Estimated by a model fitted to DFT

Compound  Space group  System  Functional  Remark  Result
wurtzite GaN  -  Cd on Ga's site next to La on Ga's site  ML-estimated HSE06  -  Fermi-level-dependent binding energy at the valence band's top 0.24 eV
Cu2O  -  Cr_i [+3], cuprite  ML-r2SCAN  -  rate-limiting migration barrier 0.76 eV
Ga2O3  C2/m  Re on the Ga site paired with a Ga vacancy carrying total charge -1, β-phase  ML-HSE06  -  migration barrier 3.04 eV
3C-SiC  -  Mg_Si bound to a nearest-neighbour Si vacancy, q = -2  surrogate r2SCAN  -  energy barrier for diffusion (excluding formation) 4.09 eV
α-quartz SiO2  P3221  substitutional C on the O site in the first coordination shell of Nb at a site normally held by Si  estimated HSE06  shallow levels aren't counted  transition level for 0/-1 relative to the VBM 4.54 eV
Sc2O3  Ia-3  vanadium migration by the interstitial mechanism, bixbyite, charge +5  ML-hybrid DFT (HSE06)  -  migration barrier 1.96 eV
zircon, ZrSiO4  -  Ta on Zr's site next to interstitial Be  estimated HSE06  shallow levels aren't counted  thermodynamic +2/+1 level above the valence band 4.34 eV
corundum (Al2O3)  -  substitutional B on the Al sublattice next to Sn in place of one Al atom  estimated HSE06  -  pair binding energy at total charge +1 0.42 eV
BeO  P63mc  As migration by the vacancy mechanism, wurtzite, on Be's site, paired with a vacancy of Be, charge +1  surrogate HSE06  -  kinetic barrier to long-range diffusion 2.61 eV
monoclinic HfO2  -  vacancy of O next to interstitial Mn  ML-predicted HSE06  -  pair binding energy for a Fermi level at mid-gap 0.51 eV
bulk hexagonal BN  -  Sc-on-B substitution next to F at a site normally held by N  ML-HSE06  -  binding energy (positive if they attract) (Fermi level at the valence band's top) 1.91 eV
zinc-blende CdTe  -  diffusing Ru interstitials in charge state +2  ML-HSE06  -  migration enthalpy 1.06 eV
YF3  -  interstitially diffusing Hf carrying total charge +2, orthorhombic  estimated r2SCAN  -  migration energy 1.82 eV
diamond-cubic Ge  -  hafnium at a germanium site next to a magnesium atom occupying a germanium site  estimated HSE06  shallow levels aren't counted  0/-1 thermodynamic level (from VBM) 0.08 eV
zinc-blende GaAs  -  complex of substitutional Sb on the Ga sublattice and a Ti_Ga substitution  ML-HSE06  -  pair binding energy (Sb_Ga(+2) + Ti_Ga(+1) → Sb_Ga–Ti_Ga(+3)) -0.53 eV
zinc-blende AlAs  -  one Zn atom in place of a host Al atom immediately neighbouring substitutional Ca on the Al site  ML-predicted HSE06  shallow levels aren't counted  thermodynamic charge transition level (0/-1) from the valence band 0.33 eV
B4 ZnO  -  Ag_Zn-V_Zn pair  estimated HSE06  -  E_B (neutral) 0.8 eV
beta-Si3N4  P63/m  Ta on Si's site next to a vacancy of N  ML-predicted HSE06  -  binding energy for E_F pinned at mid-gap 3.02 eV
diamond (C)  -  substitutional Se on the C sublattice paired with Si on the C site  ML-HSE06  -  stabilization energy of the pair in Se_C(+2) + Si_C(0) → Se_C–Si_C(+2) -0.85 eV
bixbyite In2O3  Ia-3  Hf_In-Re_In complex  ML-predicted HSE06  -  binding energy of the pair in charge state +3 -0.58 eV
silicon  -  O_Si-O_Si complex  ML-predicted HSE06  shallow levels aren't counted  ε(+2/0) above the valence band maximum 0.6 eV
wurtzite AlN  P63mc  P at a site normally held by Al in the first coordination shell of Zn on the Al sublattice  ML-predicted HSE06  -  binding energy of the +1 complex 1.22 eV
Si2N2O  Cmc21  1NN complex of one H atom in an interstitial position with Mn at a site normally held by Si  surrogate HSE06  -  binding energy associated with Mn_Si(-2) + H_i(-1) → Mn_Si–H_i(-3) -0.89 eV
ZnSe  F-43m  migration of interstitial Cr, zinc-blende, charge +2  estimated HSE06  -  migration barrier 0.78 eV
2H-MoS2  -  Sn_Mo substitutional defect adjacent to C occupying one Mo site  ML-estimated HSE06  shallow levels aren't counted  -2/-3 charge-state transition energy above the VBM 1.3 eV
rhombohedral LaAlO3  R-3c  F on the O sublattice with substitutional Cd on the Al site as its nearest neighbour  ML-predicted HSE06  -  binding energy associated with Cd_Al(-1) + F_O(+1) → Cd_Al–F_O(0) 0.46 eV
anatase TiO2  I41/amd  F_O-O_Ti pair  ML-estimated HSE06  -  binding energy of the complex formed via F_O(+1) + O_Ti(-2) → F_O–O_Ti(-1) 0.94 eV
YOF  R-3m  vacancy-assisted Ta on Y sites (with V_Y), q = -2, rhombohedral  ML-r2SCAN  -  migration barrier 3.35 eV
CuAu-I ordered InGaAs2  P-4m2  tantalum replacing an indium atom paired with titanium at an indium site, an ordered alloy  surrogate HSE06  -  binding energy in the neutral charge state 0.05 eV
bixbyite Y2O3  -  W substituting for Y next to a Cu atom at an interstitial site  ML-predicted HSE06  -  charge-conserving binding energy for W_Y(0) + Cu_i(+1) → W_Y–Cu_i(+1) 0.82 eV
monoclinic ZrO2  -  Al on Zr's site next to Si on O's site  ML-HSE06  shallow levels aren't counted  +3/+1 charge-state transition energy above the VBM 3.2 eV
Hf0.5Zr0.5O2 in hafnia's polar orthorhombic form, with Hf and Zr in alternate (001) planes  -  Y on the Zr sublattice in the first coordination shell of the Sc-on-Zr substitution  ML-estimated HSE06  shallow levels aren't counted  transition level above valence band (+1/0) 0.54 eV